Crystal; Method; n-type Schottky barrier [eV]
Bi(0001) on top of MgSiN2(100) (β-NaFeO2 structure); ML-r²SCAN+rVV10 with HSE06 band edges; 3.26
Cr(110) on Ga2O3(010) (β-gallia structure); ML-r²SCAN+rVV10 with HSE06 band edges; 0.50
NiAl(110) on top of NaCl(110) (rock salt structure); ML-r²SCAN+rVV10 with HSE06 band edges; 3.05
Tl(0001) on top of CaSnO3(001) (orthorhombic perovskite structure); ML-r²SCAN+rVV10 with HSE06 band edges; 0.73
Cu3Au(111) on top of In2O3(0001) (corundum structure); ML-r²SCAN+rVV10 with HSE06 band edges; -0.02
Cr(110) on top of KBr(001) (rock salt structure); ML-r²SCAN+rVV10 with HSE06 band edges; 1.41
Sn(100) on top of Sr-terminated SrHfO3(101) (orthorhombic perovskite structure); ML-r²SCAN+rVV10 with HSE06 band edges; 2.23
Mo(110) on top of YF3(001) (β-YF3 structure); ML-r²SCAN+rVV10 with HSE06 band edges; 3.73
CoAl(110) on HfSiO4(100) (zircon structure); ML-r²SCAN+rVV10 with HSE06 band edges; 2.63
Sn(100) on top of CaF2(110) (fluorite structure); ML-r²SCAN+rVV10 with HSE06 band edges; 4.35
AgMg(110) on SrMoO4(112) (scheelite structure); ML-r²SCAN+rVV10 with HSE06 band edges; 0.64
CoAl(110) on top of Si3N4(10−10) (α-silicon nitride structure); ML-r²SCAN+rVV10 with HSE06 band edges; 3.92
Cu(111) on top of CaZrO3(001) (orthorhombic perovskite structure); ML-r²SCAN+rVV10 with HSE06 band edges; 1.91
Sn(100) on top of SiC(10−10) (4H structure); ML-r²SCAN+rVV10 with HSE06 band edges; 1.60
TiN(001) on top of LaInO3(010) (orthorhombic perovskite structure); ML-r²SCAN+rVV10 with HSE06 band edges; 1.00
Ta(110) on top of PbF2(111) (fluorite structure); ML-r²SCAN+rVV10 with HSE06 band edges; 2.26
Ni(111) on TeO2(100) (paratellurite structure); ML-r²SCAN+rVV10 with HSE06 band edges; 1.95
Rh(111) on top of ThO2(110) (fluorite structure); ML-r²SCAN+rVV10 with HSE06 band edges; 3.48
TiN(001) on top of CaCO3(10−14) (calcite structure); ML-r²SCAN+rVV10 with HSE06 band edges; 2.23
V(110) on GeO2(101) (rutile structure); ML-r²SCAN+rVV10 with HSE06 band edges; 0.37
Y(0001) on top of B2O3(01−11) (trigonal boria structure); ML-r²SCAN+rVV10 with HSE06 band edges; 2.66
La(001) on top of Sr-terminated SrHfO3(101) (orthorhombic perovskite structure); ML-r²SCAN+rVV10 with HSE06 band edges; 1.11
Zn(0001) on top of ZrO2-terminated BaZrO3(001) (cubic perovskite structure); ML-r²SCAN+rVV10 with HSE06 band edges; 1.59
Ir(001) on top of CaO(110) (rock salt structure); ML-r²SCAN+rVV10 with HSE06 band edges; 2.49